Estimated by a model fitted to DFT

According to surrogate DFT-HSE06, I on O's site next to S on O's site in monoclinic HfO2 (P21/c) (remark: shallow levels aren't counted) has a transition level (+3/+1) above Ev of 2.06 eV.

At the ML-DFT-HSE06 level, the Cl_i–V_Ga center in cubic GaAs (remark: shallow levels aren't counted) shows an acceptor level (0/−1) above Ev of 0.34 eV.

At the ML-predicted DFT-HSE06 level, the Sn_Zr–Ba_Zr center in monoclinic ZrO2 (P21/c) (remark: shallow levels aren't counted) shows a donor level (+1/0) above Ev of 0.65 eV.

According to ML-estimated DFT-HSE06, the P_In–Be_In center in ZnGaInO4 (P2/m) (alloy in an ordered configuration) (remark: shallow levels aren't counted) has a double donor level (+2/+1) above Ev of 0.34 eV.

At the ML-DFT-HSE06 level, the Sr_B–La_B center in zincblende BN (remark: shallow levels aren't counted) shows a donor level (+1/0) above Ev of 1.48 eV.

At the ML-estimated DFT-HSE06 level, the Na_i–N_i center in c-Si (remark: shallow levels aren't counted) shows a donor level (+1/0) above Ev of 0.26 eV.

According to estimated DFT-HSE06, the N_i–N_O center in low quartz (SiO2) (remark: shallow levels aren't counted) has a donor level (+1/0) above Ev of 2.74 eV.

According to surrogate DFT-HSE06, the H_i–In_Hf center in HfSiO4 (I41/amd) (remark: shallow levels aren't counted) has a transition level (0/−2) above Ev of 5.26 eV.

At the estimated DFT-HSE06 level, the V_Zr–La_Zr center in ZrHfO4 (Pc) (alloy in an ordered configuration) (remark: shallow levels aren't counted) shows a transition level (−3/−5) above Ev of 2.26 eV.

At the ML-predicted DFT-HSE06 level, the Re_Al–Ga_Al center in theta-Al2O3 (C2/m) (remark: shallow levels aren't counted) shows a double donor level (+2/+1) above Ev of 2.31 eV.

According to ML-estimated DFT-HSE06, the Re_In–F_P center in cubic InP (F-43m) (remark: shallow levels aren't counted) has a triple donor level (+3/+2) above Ev of 0.07 eV.

At the surrogate DFT-HSE06 level, the Li_i–Ga_N center in wurtzite AlN (P63mc) (remark: shallow levels aren't counted) shows a transition level (+5/+4) above Ev of 0.44 eV.

At the surrogate DFT-HSE06 level, the Cd_Ga–C_O center in monoclinic Ga2O3 (remark: shallow levels aren't counted) shows an acceptor level (0/−1) above Ev of 3.02 eV.

According to ML-DFT-HSE06, the Cl_i–F_N center in sinoite (Si2N2O) (remark: shallow levels aren't counted) has a transition level (+1/−1) above Ev of 4.09 eV.

At the surrogate DFT-HSE06 level, germanium replacing silicon neighboring manganese replacing carbon in 4H-SiC (remark: shallow levels aren't counted) shows a donor level (+1/0) above Ev of 1.6 eV.